Q: What does ML-r2SCAN+rVV10 give for Bi(0001) on PbWO4(001) (scheelite structure) (remark: this method failed a lab check)?
A: The interface separation energy is 0.31 J/m2.

Task: estimate the ML-r2SCAN+rVV10 result for RuAl(110) on B-ended TaB2(0001) (aluminium diboride structure) (remark: this method failed a lab check).
Answer: interface separation energy 4.11 J/m2

Task: estimate the ML-r2SCAN+rVV10 result for Os(0001) on a Cu2O(111) substrate (remark: this method failed a lab check).
Answer: interface separation energy 2.61 J/m2

Task: estimate the ML-r2SCAN+rVV10 result for Ti(0001) on a Nb2O5(111) substrate (remark: this method failed a lab check).
Answer: interface separation energy 3.93 J/m2

Q: What does ML-r2SCAN+rVV10 give for CuAu(101) on Y2Si2O7(110) (thortveitite structure) (remark: this method failed a lab check)?
A: The interface separation energy is 0.83 J/m2.

Task: estimate the ML-r2SCAN+rVV10 result for TiAl(101) on a quartz-structured GeO2(0001) substrate (remark: this method failed a lab check).
Answer: interface separation energy 1.81 J/m2

Q: What does ML-r2SCAN+rVV10 give for Rh(111) on a ScPO4(100) substrate (remark: this method failed a lab check)?
A: The interface separation energy is 0.84 J/m2.

Task: estimate the ML-r2SCAN+rVV10 result for Pd(001) on a NbB(010) substrate (remark: this method failed a lab check).
Answer: interface separation energy 4.94 J/m2

Q: What does ML-r2SCAN+rVV10 give for CoAl(110) on a ZnO(10−10) substrate (remark: this method failed a lab check)?
A: The interface separation energy is 1.80 J/m2.

Q: What does ML-r2SCAN+rVV10 give for Ba(110) on a TaN-terminated ε-TaN-structured TaN(11−21) substrate (remark: this method failed a lab check)?
A: The interface separation energy is 1.68 J/m2.

Task: estimate the ML-r2SCAN+rVV10 result for Ce(111) on SrF2(111) (fluorite structure) (remark: this method failed a lab check).
Answer: interface separation energy 0.64 J/m2

Task: estimate the ML-r2SCAN+rVV10 result for Sr(111) on Ta2Si(112) (CuAl2 structure) (remark: this method failed a lab check).
Answer: interface separation energy 1.97 J/m2

Q: What does ML-r2SCAN+rVV10 give for Re(0001) on a diamond-structured C(111) substrate (remark: this method failed a lab check)?
A: The interface separation energy is 2.63 J/m2.

Task: estimate the ML-r2SCAN+rVV10 result for Ba(110) on a WSi-terminated W5Si3(110) substrate (remark: this method failed a lab check).
Answer: interface separation energy 2.17 J/m2

Task: estimate the ML-r2SCAN+rVV10 result for Pb(111) on a C-terminated Ti3AlC(111) substrate (remark: this method failed a lab check).
Answer: interface separation energy 1.73 J/m2

Q: What does ML-r2SCAN+rVV10 give for Ag(001) on a Ta2Si(112) substrate (remark: this method failed a lab check)?
A: The interface separation energy is 2.60 J/m2.